{"compound": "ordered Mg₀.₂Zn₀.₈S", "space_group": "Imm2, orthorhombic", "method": "ML-HSE06", "estimated band gap [eV]": 3.54}